Estimates for ideal, clean interfaces

[estimated r2SCAN+rVV10] PaAs (100) (Fm3̄m) with a zirconium disilicide (010) (Cmcm) overlayer: work of separation = 2.34 J/m²
[estimated r2SCAN+rVV10] niobium (110) on cubic perovskite-type SrVO₃ (110) (remark: this method has passed no lab check, and failed one on pairs that react): work of separation = 2.57 J/m²
[estimated r2SCAN+rVV10] KNdTe₂ (101̄4) (R3̄m) with a SrCaGe (100) (Pnma) overlayer: work of separation = 0.71 J/m²
[estimated r2SCAN+rVV10] P6/mmm LaZn5(11-21) on R-3m RbErO2(0001) (remark: this method failed a lab check: work of separation): work of separation = 0.35 J/m²
[estimated r2SCAN+rVV10] Im-3m Na(111) on Pnma GdAlO3(110) (remark: this method failed a lab check: work of separation): work of separation = 0.88 J/m²
[estimated r2SCAN+rVV10] magnesium antimonate (001) (P4₂/mnm) with a Ba₂ZnAs₂ (010) (Ibam) overlayer: work of separation = 2.17 J/m²
[estimated r2SCAN+rVV10] TmAu (110) (Pm3̄m) with a HfIr₃ (100) (Pm3̄m) overlayer: work of separation = 4.25 J/m²
[estimated r2SCAN+rVV10] sodium phosphide (101̄0) (P6₃/mmc) with an aluminum fluoride (101̄1) (R3̄c) overlayer: work of separation = 1.15 J/m²
[estimated r2SCAN+rVV10] platinum silicide (011) (Pnma) with a holmium (101̄0) (P6₃/mmc) overlayer: work of separation = 3.89 J/m²
[estimated r2SCAN+rVV10] terbium (101̄0) (P6₃/mmc) with a cobalt monogermanide (001) (C2/m) overlayer: work of separation = 3.9 J/m²
[estimated r2SCAN+rVV10] Sr₃Ti₂O₇ (001) (I4/mmm) with a Pd₂₀Te₇ (011̄2) (R3̄) overlayer (remark: this method failed a lab check: work of separation): work of separation = 0.9 J/m²
[estimated r2SCAN+rVV10] magnesium hydride (100) (P4₂/mnm) with a dimolybdenum nitride (001) (I4₁/amd) overlayer (remark: this method failed a lab check: work of separation): work of separation = 2.39 J/m²
[estimated r2SCAN+rVV10] silicon (110) (Fd3̄m) with an ytterbium (110) (Fm3̄m) overlayer (remark: this method failed a lab check: work of separation): work of separation = 3 J/m²
[estimated r2SCAN+rVV10] Cmcm Fe3Al2Si4(010) on P21/m ZrTe3(001): work of separation = 1.42 J/m²
[estimated r2SCAN+rVV10] Pm-3m LaPb3(110) on I4/mmm Sr2ZnN2(110) (remark: this method failed a lab check: work of separation): work of separation = 1.12 J/m²
[estimated r2SCAN+rVV10] platinum (111) (Fm3̄m) with a ZrRh₃ (100) (Pm3̄m) overlayer: work of separation = 4.99 J/m²